ML estimates (not first-principles results):

| Crystal | Method | Remark | Electron barrier [eV] |
|---|---|---|---|
| NbAu2(10-11)/ThOSe(001) | ML-r2SCAN+rVV10 with HSE06 band edges | this method failed a lab check | -0.19 |